Surrogate-model predictions for materials that may not exist (not simulated directly).

We ran ML-r2SCAN with HSE06 band edges on a substitutional N impurity at the S site in VK3O3S (P21/m, #11) (remark: further charges may be stable) and found that its acceptor ionization energy (0/−) is 2.21 eV.
We ran ML-hybrid DFT (HSE06) on a (010)-oriented surface of MoLiSbO6 (Pbcn, #60) (from the bulk band edges) and found that its E_vac − E_VBM is 9.11 eV.